Na2Mn2Al8PPt3 [P321], (11-20)-oriented surface by ML-r²SCAN -> H adsorption energy (r2SCAN) -0.54 eV
NiAl(110) on B2O3(01−11) (trigonal boria structure) by ML-r2SCAN+rVV10 with HSE06 band edges -> ΦBn 3.33 eV
Nb36SnSr5O96 [Pm] by ML-r²SCAN -> conduction-band effective mass 1.90 m₀
hexagonal NbB2(0001) on a rhombohedral Bi4Te3(10-11) substrate by ML-r2SCAN+rVV10 (remark: this method failed a lab check) -> interfacial work of separation 2.73 J m-2
Ba0.5Sr0.5ZrO3/Ba0.5Pb0.5Zr0.5Sn0.5O3 on Ca0.5Pb0.5Zr0.5Sn0.5O3(001) by an ML model of a dielectric-dependent hybrid + spin-orbit coupling (remark: this method failed a lab check) -> conduction-band offset (Ba0.5Pb0.5Zr0.5Sn0.5O3 minus Ba0.5Sr0.5ZrO3) -0.37 eV
amorphous As87Sc13 oxynitride with 6% N by ML-HSE (remark: a learned potential made the glass) -> predicted Eg (with band tails) 4.09 eV
PbTiO3/LaAl0.75Sc0.25O3 on K0.5Ag0.5Ta0.75Sb0.25O3(001) by an ML model of a dielectric-dependent hybrid + spin-orbit coupling (remark: this method failed a lab check) -> conduction-band offset (LaAl0.75Sc0.25O3 minus PbTiO3) 2.49 eV
La3CaNaO6 [R-3c] by ML-r²SCAN -> isotopically pure average lattice thermal conductivity at 300 K (r2SCAN, BTE) 3.9 W m⁻¹ K⁻¹
amorphous Hf0.75Si0.18Mg0.07O0.83N0.73 by ML-r2SCAN+rVV10 (remark: a learned potential made the glass) -> mass density (ρ) 8.55 g cm⁻³
Te2H9C3SeI9 [P2_1/c] by ML-r2SCAN and r2SCAN+rVV10 -> εs 11.7
pavonite (Bi3AgS5), (11-1)-oriented surface, from the bulk band edges by ML-r²SCAN -> valence band maximum below the vacuum level 4.97 eV
Ca2N/single-layer GaSe junction by ML-r2SCAN+rVV10 -> unrelaxed work of adhesion 1.47 J m-2
AlCdSiPdPt6 [Fm-3m] by ML-r²SCAN -> intraband plasma frequency 4.45 eV
rhombohedral AgScO2(11-20) on a wurtz-stannite AgCd2GaS4(010) substrate by ML-r2SCAN+rVV10 (remark: this method failed a lab check) -> interfacial work of separation 0.88 J m-2
AlNiCo6 [Pm-3] by ML-HSE -> predicted Eg 0.00 eV
amorphous Pb47Si28La15Zr10 oxide by ML-r2SCAN+rVV10 (remark: a learned potential made the glass) -> formation energy per atom -2.55 eV atom⁻¹
BiSr3Na3Sb2 [P-62m] by ML-r2SCAN+rVV10, quasi-harmonic to first order -> average linear CTE at 300 K (r2SCAN) 18.9 10⁻⁶/K
defect spinel Ti3Zn2O8, B on the O site by an ML model of the study of a defect (r2SCAN, against HSE06's band edges) (remark: further charges may be stable) -> mid-gap defect formation energy in the most favourable chemical-potential limit 0.91 eV
L-Mg2NF(001) on an α-Ge3N4(10-10) substrate by ML-r2SCAN+rVV10 (remark: this method failed a lab check) -> interfacial work of separation 1.94 J m-2
amorphous Ag67Ta24Sc9 oxynitride with 30% N by ML-HSE (remark: a learned potential made the glass) -> predicted Eg (with band tails) 2.84 eV
YIr2 on In2AsP(001) by ML-r²SCAN -> energy per unit interface area 0.24 J m-2
Al2Na2Sb2O7 [P-3m1], (0001)-oriented surface by ML-r²SCAN -> valence band maximum below the vacuum level 5.27 eV
cubic AlP(110)/monoclinic NdS2(100) stack by ML-r2SCAN+rVV10 with HSE06 band edges (remark: 4f levels left out) -> valence-band offset (AlP minus NdS2) -0.01 eV
hexagonal GaN(10-10) on an orthorhombic CsCuO(100) substrate by ML-r2SCAN+rVV10 (remark: this method failed a lab check) -> interfacial work of separation 1.01 J m-2
CdSiAsP [Cc] by ML-r²SCAN (remark: without LO-TO splitting) -> maximum zone-center phonon frequency (no LO-TO splitting) 461 cm^-1
orthorhombic FeSe2(010)/tetragonal CuBSe2(103) stack by ML-r2SCAN+rVV10 with HSE06 band edges -> valence-band offset (FeSe2 minus CuBSe2) -0.03 eV
amorphous Ge42As18Te22Se18 (at.%) by ML-r2SCAN+D3 (remark: a learned potential made the glass) -> formation energy per atom 0.02 eV atom⁻¹
Suzuki-type MgNa6Cl8, Cl-site vacancy by ML-r2SCAN+rVV10 with HSE06 band edges (remark: further charges may be stable) -> E(0/−1) - E_VBM 5.74 eV
Eu on F-terminated diamond(111) by ML-r²SCAN -> energy per unit interface area -6.32 J m-2
CaSO3 [P-1] by ML-r²SCAN (remark: without LO-TO splitting) -> maximum zone-center phonon frequency (no LO-TO splitting) 1042 cm^-1
amorphous SiO2–La2O3–Y2O3 (90.7 mol% SiO2, 7.1 mol% La2O3, 2.2 mol% Y2O3) by ML-r²SCAN (remark: a learned potential made the glass) -> formation energy per atom -3.05 eV atom⁻¹
C2/c LuNbO4(010) on F-43m BeS(110) by ML-r2SCAN+rVV10 (remark: this method failed a lab check) -> interfacial work of separation 0.70 J m-2